{"formula": "manganese in hexagonal close-packed cobalt at 600 K", "xc": "ML-DFT-r2SCAN", "ΔG_seg at grain boundaries [eV]": -0.2}
{"formula": "Rh dissolved in Cu at 450 K", "xc": "ML-DFT-r2SCAN", "ΔG_seg at grain boundaries [eV]": -0.1}